# Estimates from a network trained on simulations for real and hypothetical materials (not simulated directly)

ML-r²SCAN+rVV10 gives triclinic C8H18Cl2N6O4Pt [P-1, No. 2] an electron effective mass of 9 m_e.
ML-r²SCAN+rVV10 predicts that monoclinic K4Mo2O7(O2) [Cm, No. 8] has an electron effective mass of 18 m_e.
ML-r²SCAN+rVV10 gives triclinic C20H42S2 [P-1, No. 2] an electron effective mass of 2.6 m_e.
ML-DFT (r2SCAN) predicts that orthorhombic La2TiVN5 [Cmc21, No. 36] has an electron effective mass of 0.8 m_e.
ML-r²SCAN+U+rVV10 gives K2Cu2MnCl6 [C2/m] an electron effective mass of 0.5 m_e.
ML-DFT (r2SCAN) gives triclinic Sn3(AsO4)2·4H2O [P-1, No. 2] an electron effective mass of 1.2 m_e.
ML-DFT (r2SCAN) gives trigonal RaRuTeO6 [P312, No. 149] an electron effective mass of 11 m_e.
ML-DFT (r2SCAN) gives cubic Ba4Al6WO16 [I-43m, No. 217] an electron effective mass of 0.6 m_e.
ML-DFT (r2SCAN) gives monoclinic BaBiF5 [P21/m, No. 11] an electron effective mass of 1.3 m_e.
ML-DFT (r2SCAN) predicts that CsMg2TcN4 [Pmn21] has an electron effective mass of 2.2 m_e.
ML-r²SCAN+rVV10 predicts that triclinic C20H16NiN6O10 [P-1, No. 2] has an electron effective mass of 7 m_e.
ML-DFT (r2SCAN) gives tetragonal K2NpF8 [I4/mmm, No. 139] an electron effective mass of 23 m_e.
ML-r²SCAN+U+rVV10 gives Ti2ICl5 [Amm2] an electron effective mass of 9 m_e.
ML-r²SCAN+rVV10 predicts that orthorhombic TiGeH9C4Cl [Pbcn, No. 60] has an electron effective mass of 8 m_e.
ML-DFT (r2SCAN) predicts that GeAs2PdO2 [C2/c] has an electron effective mass of 0.5 m_e.
ML-r²SCAN+rVV10 gives trigonal CsCaGdBr6 [P312, No. 149] an electron effective mass of 40 m_e.
ML-r²SCAN+rVV10 predicts that TaTe2Br6 [P-1] has an electron effective mass of 1.8 m_e.
ML-r²SCAN+rVV10 gives triclinic SrBeRe2CO11 [P-1, No. 2] an electron effective mass of 11 m_e.
ML-DFT (r2SCAN) predicts that cubic La3ZnBSe7 [I-43m, No. 217] has an electron effective mass of 0.9 m_e.
ML-DFT (r2SCAN) gives tetragonal LuTaO4 [I41/a, No. 88] an electron effective mass of 3 m_e.
ML-r²SCAN+rVV10 gives monoclinic Nb9VO25 [P21, No. 4] an electron effective mass of 1.4 m_e.
ML-DFT (r2SCAN) predicts that rhombohedral Cd2NVO6 [R3, No. 146] has an electron effective mass of 7 m_e.
ML-DFT (r2SCAN) gives orthorhombic BaGd2O4 [Pnma, No. 62] an electron effective mass of 0.7 m_e.
ML-r²SCAN+U+rVV10 predicts that cubic Fr2MoBr6 [Fm-3m, No. 225] has an electron effective mass of 4 m_e.